Estimates from a network trained on simulations (not simulated directly):

- Cr2O3F(010) surface (space group Pmn21): ML-DFT (r2SCAN) work function φ 6.3 eV
- KY2NiC5(101) surface (space group Pmn21): ML-DFT (r2SCAN) work function φ 2.2 eV
- NiZr2Te4(010) surface (space group Cm): ML-r2SCAN+rVV10 work function φ 4.7 eV
- Ti4Fe3SiN(010) surface (space group Fmm2): ML-DFT (r2SCAN) work function φ 3.9 eV